Machine-learning estimates.

## glassy aluminum strontium tantalum oxide (Sr/(Al+Sr+Ta) = 0.28, Ta/(Al+Sr+Ta) = 0.19)
ML-r2SCAN+rVV10 results
remark: a learned potential made the glass
mass density ρm: 4.7 g/cm3

## glassy HfLuON (25.7 at.% Hf, 11 at.% Lu, 53.8 at.% O and 9.5 at.% N)
ML-r2SCAN+rVV10 results
remark: a learned potential made the glass
mass density ρm: 9.6 g/cm3

## amorphous La57Hf43 oxide
ML-r2SCAN+rVV10 results
remark: a learned potential made the glass
mass density ρm: 7.5 g/cm3

## amorphous B66Ca18Ba16 oxynitride with 58% N
ML-r2SCAN+rVV10 results
remark: a learned potential made the glass
mass density ρm: 3.2 g/cm3

## amorphous Ti60Co33Ta7
ML-r2SCAN results
remark: a learned potential made the glass
mass density ρm: 6.9 g/cm3

## glassy scandium hafnium oxide (Hf/(Sc+Hf) = 0.47)
ML-r2SCAN+rVV10 results
remark: a learned potential made the glass
mass density ρm: 6.8 g/cm3

## glassy Te-Se-As (38 at.% Se and 4 at.% As, balance Te)
ML-r2SCAN+rVV10 results
remark: a learned potential made the glass
mass density ρm: 5.3 g/cm3

## glassy aluminum germanium tin oxide (Ge/(Al+Ge+Sn) = 0.14, Sn/(Al+Ge+Sn) = 0.12)
ML-r2SCAN+rVV10 results
remark: a learned potential made the glass
mass density ρm: 4.0 g/cm3